Estimates from a network trained on simulations (not first-principles results)

1. Zr2Pd/diamond(111) metal-semiconductor junction: ML-r2SCAN with HSE06 band edges (remark: this method failed a lab check) n-type Schottky barrier 4.0 eV
2. Zr3Cu4Si2/Ga2AsP(001) metal-semiconductor junction: ML-r2SCAN with HSE06 band edges (remark: this method failed a lab check) n-type Schottky barrier 0.9 eV
3. LaC2/AlGaN2(10-10) metal-semiconductor junction: ML-r2SCAN with HSE06 band edges (remark: this method failed a lab check) n-type Schottky barrier 1.8 eV
4. Ni3B on c-BN(110): ML-r2SCAN with HSE06 band edges (remark: this method failed a lab check) n-type Schottky barrier 2.8 eV
5. Co2Si/Si(110) metal-semiconductor junction, with Pd segregation: ML-r2SCAN with HSE06 band edges (remark: this method failed a lab check) n-type Schottky barrier 0.6 eV
6. Zr2Rh on O-terminated diamond(001): ML-r2SCAN with HSE06 band edges (remark: this method failed a lab check) n-type Schottky barrier 3.3 eV
7. YZn/InAlAs2(001) metal-semiconductor junction: ML-r2SCAN with HSE06 band edges (remark: this method failed a lab check) n-type Schottky barrier 0.2 eV
8. YSb/ZnO(0001) metal-semiconductor junction: ML-r2SCAN with HSE06 band edges (remark: this method failed a lab check) n-type Schottky barrier -0.7 eV
9. YSi/H-terminated diamond(110) metal-semiconductor junction: ML-r2SCAN with HSE06 band edges (remark: this method failed a lab check) n-type Schottky barrier 4.0 eV
10. VSi2 on AlN(0001): ML-r2SCAN with HSE06 band edges (remark: this method failed a lab check) n-type Schottky barrier 2.7 eV
11. AgZn/ZnO(10-10) metal-semiconductor junction: ML-r2SCAN with HSE06 band edges (remark: this method failed a lab check) n-type Schottky barrier 0.1 eV
12. HfRh/Si(001) metal-semiconductor junction, with Al segregation: ML-r2SCAN with HSE06 band edges (remark: this method failed a lab check) n-type Schottky barrier 0.5 eV
13. Pt3In/BAs(001) metal-semiconductor junction: ML-r2SCAN with HSE06 band edges (remark: this method failed a lab check) n-type Schottky barrier 1.4 eV
14. Sc3In on SiGe(110): ML-r2SCAN with HSE06 band edges (remark: this method failed a lab check) n-type Schottky barrier 0.5 eV
15. MoIr3/β-Ga2O3(-201) metal-semiconductor junction: ML-r2SCAN with HSE06 band edges (remark: this method failed a lab check) n-type Schottky barrier 0.7 eV
16. VPt3/H-terminated diamond(110) metal-semiconductor junction: ML-r2SCAN with HSE06 band edges (remark: this method failed a lab check) n-type Schottky barrier 4.9 eV
17. Zr on O-terminated diamond(001): ML-r2SCAN with HSE06 band edges (remark: this method failed a lab check) n-type Schottky barrier 3.3 eV
18. TiRh3/Ge(001) metal-semiconductor junction: ML-r2SCAN with HSE06 band edges (remark: this method failed a lab check) n-type Schottky barrier 0.6 eV
19. PdGa/6H-SiC(000-1) metal-semiconductor junction: ML-r2SCAN with HSE06 band edges (remark: this method failed a lab check) n-type Schottky barrier 1.6 eV
20. CaSi2 on 3C-SiC(001): ML-r2SCAN with HSE06 band edges (remark: this method failed a lab check) n-type Schottky barrier 0.3 eV
21. Rh2P/3C-SiC(110) metal-semiconductor junction: ML-r2SCAN with HSE06 band edges (remark: this method failed a lab check) n-type Schottky barrier 0.6 eV
22. NbNi3 on α-Ga2O3(0001): ML-r2SCAN with HSE06 band edges (remark: this method failed a lab check) n-type Schottky barrier 0.7 eV
23. YGa/CdSe(000-1) metal-semiconductor junction: ML-r2SCAN with HSE06 band edges (remark: this method failed a lab check) n-type Schottky barrier -0.2 eV
24. Co2Si on β-Ga2O3(100): ML-r2SCAN with HSE06 band edges (remark: this method failed a lab check) n-type Schottky barrier 0.3 eV
25. Pt2Te3 on β-Ga2O3(-201): ML-r2SCAN with HSE06 band edges (remark: this method failed a lab check) n-type Schottky barrier 1.4 eV
26. ErPt2/CdS(0001) metal-semiconductor junction: ML-r2SCAN with HSE06 band edges (remark: this method failed a lab check; 4f levels left out) n-type Schottky barrier -0.3 eV
27. AuCu on BAs(001): ML-r2SCAN with HSE06 band edges (remark: this method failed a lab check) n-type Schottky barrier 1.3 eV
28. CrB on InGaAs2(001): ML-r2SCAN with HSE06 band edges (remark: this method failed a lab check) n-type Schottky barrier -0.1 eV
29. HfSn/AlAs(110) metal-semiconductor junction: ML-r2SCAN with HSE06 band edges (remark: this method failed a lab check) n-type Schottky barrier 0.7 eV
30. NiAs2/AlGaN2(000-1) metal-semiconductor junction: ML-r2SCAN with HSE06 band edges (remark: this method failed a lab check) n-type Schottky barrier 2.3 eV
31. Rh3Te2 on 6H-SiC(0001): ML-r2SCAN with HSE06 band edges (remark: this method failed a lab check) n-type Schottky barrier 1.1 eV
32. LaNi3 on SiGe(001): ML-r2SCAN with HSE06 band edges (remark: this method failed a lab check) n-type Schottky barrier 0.4 eV